Learned estimates of DFT results for materials that may not exist:

When DyMnZn7Au3 (P-3m1) is calculated with ML-r2SCAN, the ρ × λ (worst axis) is 25 ×10⁻¹⁶ Ω m².
When Sc8Mn32Zn7Ga16Ir (Pmn21) is calculated with ML-r2SCAN, the ρ × λ (worst axis) is 75 ×10⁻¹⁶ Ω m².
We ran ML-r2SCAN on Sc2Ni3AuPt4 (P-4m2) and found that its ρ × λ (worst axis) is 19 ×10⁻¹⁶ Ω m².
When Ta63WN64 (Fmmm) is calculated with ML-r2SCAN, the ρ × λ (worst axis) is 22 ×10⁻¹⁶ Ω m².
When Mg8NiPdAu10 (P21) is calculated with ML-r2SCAN, the ρ × λ (worst axis) is 16 ×10⁻¹⁶ Ω m².
We ran ML-r2SCAN on Nb6W5O (C2/m) and found that its ρ × λ (worst axis) is 15 ×10⁻¹⁶ Ω m².
When Ca2La4As3N2 (I4/mmm) is calculated with ML-r2SCAN+rVV10, the ρ × λ (worst axis) is 449 ×10⁻¹⁶ Ω m².
We ran ML-r2SCAN on Zr3AuPt2Al3 (Cmmm) and found that its ρ × λ (worst axis) is 50 ×10⁻¹⁶ Ω m².